Formula	Space group	Functional	Root mean square (RMS) electron velocity on the Fermi surface [×10⁵ m/s]
hexagonal Pd6GeSi2	P-62m	ML-r2SCAN	7.53
orthorhombic Ti6PtCu2	Immm	ML-r2SCAN	1.69
PuY2Sr3	P-3m1	ML-r2SCAN	1.59
tetragonal Ti4ZnGa4	I4/mmm	ML-r2SCAN	3.10
Sr3Au2In4	C2/m	ML-r2SCAN	5.02
TiTe2Zn3	I4mm	ML-r2SCAN	3.27
orthorhombic Ca6Y5Mg37Al2	Cmmm	ML-r2SCAN	3.93
Ca5SnGe	P4/mmm	ML-r2SCAN	3.88